# Neural-network predictions (not first-principles results)

Calculations on Mo3Ga on top of 6H-SiC (0001) with ML-r2SCAN with HSE06 band edges (remark: this method failed a lab check) yield a Schottky barrier height for electrons of 0.9 eV.
Calculations on CuGa2 on top of Ga2AsSb (110) with ML-r2SCAN yield an energy per unit interface area of 0.6 J m⁻².
Calculations on CoCuO4 (space group I-4m2) with ML-HSE06 yield a ΔEf of -0.4 eV/atom.
With ML-HSE06, we obtain for B7O18SbW2 (space group Pnna) an estimated bandgap of 3.6 eV.
Calculations on CoMnP4 (space group P2_12_12) with ML-r2SCAN yield a ρ(300 K) of 62 uOhm cm.
Calculations on ErGa2 on top of BP (110) with ML-r2SCAN yield an energy per unit interface area of 1.2 J m⁻².
Calculations on the Br3Hg6IO10Tl4(-121) surface (space group P1) with ML-r2SCAN yield a CO adsorption energy (r2SCAN) of -0.5 eV.
Calculations on melt-quenched amorphous Hf0.68Sr0.24Si0.08O1.438N0.215 with ML-r2SCAN+rVV10 (remark: a learned potential made the glass) yield a mass per unit volume of 7.7 g/cm^3.
Calculations on La8O21Te3 (space group C2) with ML-r2SCAN yield a high-frequency dielectric constant ε∞ of 3.9.
With an ML model of a dielectric-dependent hybrid with spin–orbit coupling, we obtain for the AgTaO3–CaHfO3 heterointerface on Ca0.5Pb0.5Zr0.5Ge0.5O3(001) (remark: this method failed a lab check) an Ev(AgTaO3) - Ev(CaHfO3) of 1.0 eV.
Calculations on SrSmCuO3Cl (space group P4/nmm) with ML-r2SCAN yield an average electron effective mass of 1.1 m_0.
With ML-r2SCAN, we obtain for AlFe3 (space group R-3m) a plasma energy ħω_p of 5.3 eV.
Calculations on CaF8Tl2 (space group C2/m) with ML-HSE06 yield a high-frequency dielectric constant ε∞ of 2.5.
Calculations on the AlCuO2(102) surface (space group I-42d) with ML-RPBE yield a ΔE_CO* (RPBE) of -1.1 eV.
Calculations on Ba3O7Ti2 (space group P-1) with ML-PBEsol yield a bulk modulus B0 of 85 GPa.
With ML-r2SCAN+U+rVV10, we obtain for Cl8CsGe2V (space group P-3) an estimated bandgap of 1.2 eV.